Machine-learning estimates, not calculations

Formula  Method  Remark  Work of separation [J/m²]
Fdd2 Sr<sub>3</sub>P<sub>4</sub>(110) with a Cmcm Sr<sub>3</sub>Sn<sub>2</sub>O<sub>7</sub>(100) overlayer  estimated r²SCAN+rVV10  -  0.81
P21/c Pt5Se4(001) on C2/m Y2Si2O7(110)  estimated r²SCAN+rVV10  this method failed a lab check: work of separation  0.58
Fm-3m SrS(100) with a F-43m TmNiSb(100) overlayer  estimated r²SCAN+rVV10  -  1.49
I-4 Zr<sub>3</sub>Te(110) with a Fm-3m HfC(100) overlayer  estimated r²SCAN+rVV10  -  2.95